{"compound": "NbMo3C6", "space_group": "P63/mcm", "method": "ML-r2SCAN", "shear elastic modulus [GPa]": 212}